Surrogate-model predictions

Co2FeAl(100) deposited on NbSb2(001) by surrogate r²SCAN+rVV10 → W_sep 3.8 J/m^2
SrMg(100) deposited on Hf5Te4(110) by surrogate r²SCAN+rVV10 → W_sep 0.99 J/m^2
CoSi2(110) deposited on CaTe(100) by surrogate r²SCAN+rVV10 (remark: this method failed a lab check: work of separation) → W_sep 0.85 J/m^2
Sr2B2O5(100) deposited on Ca3WO6(001) by surrogate r²SCAN+rVV10 → W_sep 1.08 J/m^2
IrSi(010) deposited on CoAsS(120) by surrogate r²SCAN+rVV10 (remark: this method failed a lab check: work of separation) → W_sep 2 J/m^2
TaTe2(20-1) deposited on LiC(011) by surrogate r²SCAN+rVV10 (remark: this method failed a lab check: work of separation) → W_sep 0.35 J/m^2
Co2MnAl(100) deposited on Pt5Se4(001) by surrogate r²SCAN+rVV10 → W_sep 2.74 J/m^2
Ni3Si(110) deposited on Ti6O(10-10) by surrogate r²SCAN+rVV10 → W_sep 5.51 J/m^2